Machine-learning estimates, not calculations

* PdHg(110) on K(111): estimated r2SCAN+rVV10 work of separation 1.05 J/m²
* In(110) on cubic C(110): estimated r2SCAN+rVV10 (remark: this method failed a lab check: work of separation) work of separation 2.19 J/m²
* Cu$_2$GeTe$_3$(101) on PbSe(111): estimated r2SCAN+rVV10 (remark: this method failed a lab check: work of separation) work of separation 0.44 J/m²
* LiPb(11$\bar{2}$0) on Ba$_2$ZnN$_2$(001): estimated r2SCAN+rVV10 (remark: this method failed a lab check: work of separation) work of separation 0.68 J/m²